- IrW2 (space group I4/mmm, #139): ML-r²SCAN smallest principal Drude plasma energy ħω_p 5.47 eV
- Ca9Zr3Zn8Sn4 (space group Cm, #8): ML-r²SCAN smallest principal Drude plasma energy ħω_p 0.92 eV
- GaAl3N4 (space group Cm), Cr on Ga's site, in the growth that favours it most: ML-r2SCAN with HSE06 band edges (remark: further charges may be stable) formation energy in the 0 charge state with the Fermi level at the valence band maximum 1.78 eV
- Sr4Ag2C (space group I4/mmm, #139): ML-r²SCAN imaginary relative permittivity (2nk) at 633 nm 8.5